Machine-learning estimates (not simulated directly).

Calculations on the interface of InP with Al0.5625Ga0.4375As0.125Sb0.875 (substrate: InAs0.75P0.25(001)) with ML-HSE06 + SOC (remark: this method failed a lab check) yield a VBO (first layer relative to the second layer) of -0.68 eV.

Calculations on Cs3VTe3Se (R3m, No. 160) with ML-r2SCAN+rVV10 yield an electron band mass of 2.37 m_e.

With ML-HSE06 + SOC, we obtain for In0.375Al0.625As/In0.0625Al0.9375As0.75P0.25 on Al0.0625Ga0.9375Sb(001) (remark: this method failed a lab check) a CBO (second layer relative to the first layer) of -0.07 eV.

With ML-HSE06 + SOC, we obtain for the interface of AlxGa1−xAs (x = 0.1875) with Al0.5Ga0.5As0.9375P0.0625 (substrate: InP(001)) (remark: this method failed a lab check) a CBO (second layer relative to the first layer) of 0.33 eV.

With ML-r2SCAN+rVV10, we obtain for Sr3GeO5(102) surface (P4/ncc, No. 130) an ionisation energy of 3.85 eV.

With ML-r2SCAN+D3, we obtain for melt-quenched amorphous Ge32Si68 (remark: a learned potential made the glass) an estimated electronic band gap ignoring tail states of 1.69 eV.

Calculations on a single Al ↔ Ta site swap in tantalum trialuminide (Pmmn, No. 59) (charge: 0) with ML-DFT (r2SCAN) yield a formation energy of a close antisite pair of 2.98 eV.

Calculations on a-La0.9Ca0.1O1.45 deposited on 1L-MoSe2 with ML-r2SCAN with hybrid band edges (remark: a learned potential made the glass; this method failed a lab check) yield a CBO (barrier for electrons) of 3.36 eV.

Calculations on an O-for-P substitution (O_P) in ordered BeSiAs1.5P0.5 (C2, No. 5) with ML-r2SCAN with HSE06 band edges (remark: further charges may be stable) yield an acceptor ionization energy (0/-1) of 1.12 eV.

Calculations on ordered SiTe1.5Se0.5 (I-4, No. 82) with ML-hybrid DFT (HSE06) yield an estimated bandgap energy of 2.00 eV.

With ML-DFT (r2SCAN), we obtain for Ti16PSi31 (C2, No. 5) an estimated bandgap energy of 0.00 eV.

With ML-r2SCAN with HSE06 band edges, we obtain for a S-for-O substitution (S_O) in tungstia (P21/c, No. 14) (in the growth that favours it most) (remark: further charges may be stable) a defect formation enthalpy with the Fermi energy at midgap of 0.20 eV.

With ML-r2SCAN+rVV10, we obtain for NaBi3O8 (Cmmm, No. 65) a formation energy of -1.04 eV atom⁻¹.

With ML-r2SCAN+rVV10 with HSE06 band edges, we obtain for I4/mmm PbF4(001) on P63/mmc WSe2(0001) a VBO (film relative to the substrate) of -3.70 eV.

With ML-r2SCAN+rVV10 with HSE06 band edges, we obtain for P-4m2 AlInP2(100) [zincblende (110)] on Pmmn CrSBr(001) a VBO (film relative to the substrate) of 1.03 eV.

Calculations on PdIr7N16(011) surface (P1, No. 1) with ML-DFT (r2SCAN) yield a γ_surf of 1.31 J/m^2.

With ML-r2SCAN+D4, we obtain for In3Te4Br (Cc) a shear modulus of elasticity of 9.9 GPa.

Calculations on Na3CrO4 (P212121, No. 19) with ML-r2SCAN+U yield a hole effective mass of 16.5 m_e.

With ML-r2SCAN+rVV10, we obtain for delafossite PtCoO2(0001) on top of cubic V3Ge(100), lattice match 2 (remark: this method failed a lab check) a work of interfacial separation of 6.42 J/m^2.

Calculations on the (100) surface of HgSe2S4 (C2) with ML-DFT (r2SCAN) yield an ionisation energy of 5.72 eV.

With ML-r2SCAN+rVV10, we obtain for CsNaLiSb (C2/c, No. 15) a formation energy of -0.62 eV atom⁻¹.

Calculations on Fm-3m LaS(100) on Ia-3 La2O3(110) with ML-r2SCAN+rVV10 (remark: this method failed a lab check) yield a work of interfacial separation of 0.99 J/m^2.

With ML-r2SCAN+rVV10 with HSE06 band edges, we obtain for 1L-HfSe2 contacted by Zn(0001) (remark: this method failed a lab check) an electron injection barrier of 0.22 eV.

Calculations on the (210) surface of BaO (Fm-3m) (from the bulk band edges) with ML-DFT (r2SCAN) yield an ionisation energy of 3.11 eV.

With ML-r2SCAN+rVV10, we obtain for RbSbClF3(010) surface (Pbca, No. 61) a γ_surf of 0.23 J/m^2.

Calculations on an amorphous SiO2/HfO2 stack with an oxide layer whose cations are 50% terbium and 50% lithium with ML-DFT (r2SCAN) (remark: a learned potential made the glass; this method failed a lab check; the HfO2 is largely crystalline) yield a Vt shift of -0.687 V.

With ML-r2SCAN+rVV10, we obtain for amorphous In45Hf36Sn14W5 oxide (remark: a learned potential made the glass) a density of 7.78 g/cm3.

Calculations on P21/c As2Se3(010) on Fm-3m HfO2(110) with ML-r2SCAN+rVV10 (remark: this method failed a lab check) yield a work of interfacial separation of 0.52 J/m^2.

Calculations on Na2SnSe3 (P21/c, No. 14) with ML-r2SCAN+rVV10, without spin-orbit coupling, averaged at 300 K, over all directions yield an average hole effective mass of 1.49 m_e.

Calculations on a two-layer ThLaSe6 slab with ML-r2SCAN+rVV10 (remark: this method failed a lab check) yield an interlayer separation energy of 0.348 J/m^2.

Calculations on Fr2NpTe3 (Cmcm, No. 63) with ML-r2SCAN+rVV10 yield an electron band mass of 4.5 m_e.

Calculations on Rb3AsO3S (P21/m) with ML-DFT (r2SCAN) yield an electron band mass of 0.46 m_e.